To the reader: each result here is what a machine-learned model estimates the named functional would give, not a calculation or measurement. Some random noise has been added.

In the ML-r2SCAN description of the interface between Ag(111) and W5Si3-structured Mo5Si3(101) containing sulfur at 0.93 monolayer coverage (remark: not checked against measurements), the relaxed separation energy per unit area is 0.4 J/m2.
As for the Au(111)-on-baryte-structured BaSO4(100) interface carrying 6.1 atoms/nm² of hydrogen (remark: this method failed a lab check: a work of adhesion's change between two substrates), the relaxed work of separation (cost per unit area of detaching the film, with the impurity on the more favourable face) with ML-r2SCAN+rVV10 comes out at 0.3 J/m2.
For the Pt3Sn(111)/wolframite-structured InTaO4(010) boundary decorated with 5.4e14 hydrogen atoms per square centimetre (remark: not checked against measurements), the ML-r2SCAN work of adhesion (energy per area to part the interface into relaxed surfaces, leaving the impurity where the energy is lower) is about 0.71 J/m2.
We consider the Ag(111)/ζ-Fe2N-structured W2C(111) interface after the addition of 2.0e14 atoms/cm² of hydrogen (remark: not checked against measurements), for which the ML-r2SCAN work of adhesion (energy per area to part the interface into relaxed surfaces, leaving the impurity where the energy is lower) is about 1.7 J/m2.
